Q: What does ML-r2SCAN with spin–orbit coupling give for NaAlF₄ (sodium tetrafluoroaluminate) [P4/mmm, No. 123]?
A: The conduction band spin splitting parameter α_c is 0.000 eV Å.